formula & theory & remark & work of separation W$_{sep}$ [J m⁻²] \\
\hline
C-ended MoC(0001) covered by Nb(110) & ML-r²SCAN+rVV10 & this method failed a lab check & 6.59 \\
C-ended MoC(0001) covered by CuAu(101) & ML-r²SCAN+rVV10 & this method failed a lab check & 3.38 \\
MgWO$_4$(010) covered by K(110) & ML-r²SCAN+rVV10 & this method failed a lab check & 0.52 \\
Ta$_3$N$_5$(011) covered by CoAl(110) & ML-r²SCAN+rVV10 & this method failed a lab check & 1.76 \\
Mo$_2$N(001) covered by Co(0001) & ML-r²SCAN+rVV10 & this method failed a lab check & 3.66 \\
B-ended HfB$_2$(0001) covered by Rh(111) & ML-r²SCAN+rVV10 & this method failed a lab check & 5.24 \\
ReB$_2$(11−20) covered by Tl(0001) & ML-r²SCAN+rVV10 & this method failed a lab check & 1.99 \\
B-ended TiB$_2$(0001) covered by Zn(0001) & ML-r²SCAN+rVV10 & this method failed a lab check & 2.42 \\